{"compound": "H5InSr", "space_group": "P21/c", "method": "ML-DFT-HSE06", "high-frequency dielectric constant": 4.1}
{"compound": "AgSeSrTe2Y", "space_group": "C2221", "method": "ML-DFT-r2SCAN", "high-frequency dielectric constant": 7.8}
{"compound": "Al2O7Si2", "space_group": "Aea2", "method": "ML-DFT-r2SCAN", "high-frequency dielectric constant": 2.5}
{"compound": "AlO5SrTa", "space_group": "C2/c", "method": "ML-DFT-HSE06", "high-frequency dielectric constant": 3.5}
{"compound": "Fe2MnO8S2", "space_group": "P21/c", "method": "ML-DFT-HSE06", "high-frequency dielectric constant": 2.9}
{"compound": "Ca5Lu6O20Y4", "space_group": "Pnma", "method": "ML-DFT-r2SCAN", "high-frequency dielectric constant": 3.8}
{"compound": "AlO3Si", "space_group": "P-31m", "method": "ML-r²SCANh", "high-frequency dielectric constant": 2.9}
{"compound": "Li2O6PbTe", "space_group": "R-3", "method": "ML-r²SCAN+rVV10 and HSE06", "high-frequency dielectric constant": 4.0}
{"compound": "AlGa3P4", "space_group": "P-43m", "method": "ML-DFT-r2SCAN", "high-frequency dielectric constant": 9}
{"compound": "Se5Sr2Y2", "space_group": "Pnnm", "method": "ML-DFT-r2SCAN", "high-frequency dielectric constant ε∞ (r2SCAN)": 5.7}
{"compound": "C3H7CdCl2NO2", "space_group": "Pna21", "method": "ML-DFT-r2SCAN", "high-frequency dielectric constant ε∞ (r2SCAN)": 2.7}
{"compound": "NaH2PO4·H2O", "space_group": "Pna21", "method": "ML-DFT-r2SCAN", "high-frequency dielectric constant": 2.2}
{"compound": "F6VZr", "space_group": "Fm-3m", "method": "ML-DFT-HSE06", "high-frequency dielectric constant": 2.2}
{"compound": "Ba3Sn2O7", "space_group": "Cmmm", "method": "ML-DFT-HSE06", "high-frequency dielectric constant": 3.9}
{"compound": "lithium hexafluorogermanate (Li2GeF6)", "space_group": "P321", "method": "ML-DFT-HSE06", "high-frequency dielectric constant": 2.0}
{"compound": "AlSbF6", "space_group": "Pm", "method": "ML-DFT-r2SCAN", "high-frequency dielectric constant ε∞ (r2SCAN)": 2.5}